# Predictions of a model fitted to DFT for real and hypothetical materials

Calculations on one mercury and one cadmium atom with their lattice sites swapped in HgCd3Te4 (I-42m, No. 121) (charge: 0) with ML-r2SCAN meta-GGA yield a swap energy ΔE_swap for two nearby atoms of 0.04 eV.
Calculations on one germanium and one silicon atom with their lattice sites swapped in GaFe24Si28Ge3Pt8 (P3m1, No. 156) (charge: 0) with ML-r2SCAN meta-GGA yield a swap energy ΔE_swap for two nearby atoms of -0.31 eV.
Calculations on one carbon and one yttrium atom with their lattice sites swapped in La5Y5Al6C8 (P-3m1, No. 164) (charge: 0) with ML-r2SCAN meta-GGA yield a swap energy ΔE_swap for two nearby atoms of 5.81 eV.
Calculations on one magnesium and one tin atom with their lattice sites swapped in MgSnNP (Cc, No. 9) (charge: 0) with ML-r2SCAN meta-GGA yield a swap energy ΔE_swap for two nearby atoms of 1.41 eV.
With ML-r²SCAN+rVV10, we obtain for one aluminum and one indium atom with their lattice sites swapped in In4AlSb5 (R3m, No. 160) (charge: 0) a swap energy ΔE_swap for two nearby atoms of -0.11 eV.
Calculations on one platinum and one silicon atom with their lattice sites swapped in WPt2Si3 (Pmc21, No. 26) (charge: 0) with ML-r2SCAN meta-GGA yield a swap energy ΔE_swap for two nearby atoms of 1.99 eV.
With ML-r2SCAN meta-GGA, we obtain for Mg and Hf on each other's sites in Mg2Hf3O8 (P63mc) (charge: 0) a swap energy ΔE_swap for two nearby atoms of 0.44 eV.
With ML-r2SCAN meta-GGA, we obtain for one tin and one cobalt atom with their lattice sites swapped in MnCoSn4 (I422, No. 97) (charge: 0) a swap energy ΔE_swap for two nearby atoms of 1.78 eV.
With ML-r2SCAN meta-GGA, we obtain for one indium and one palladium atom with their lattice sites swapped in In8PdS8 (Fm-3m, No. 225) (charge: 0) a swap energy ΔE_swap for two nearby atoms of 2.17 eV.
With ML-r2SCAN meta-GGA, we obtain for N and S on each other's sites in Hf2N2S (P-3m1) (charge: 0) a swap energy ΔE_swap for two nearby atoms of 4.65 eV.
With ML-r2SCAN meta-GGA, we obtain for one antimony and one zinc atom with their lattice sites swapped in 6H-Ba3ZnSb2O9 (charge: 0) a swap energy ΔE_swap for two nearby atoms of 1.66 eV.
With ML-r2SCAN meta-GGA, we obtain for one palladium and one zirconium atom with their lattice sites swapped in Zr2Pd12N7 (P-6, No. 174) (charge: 0) a swap energy ΔE_swap for two nearby atoms of 1.62 eV.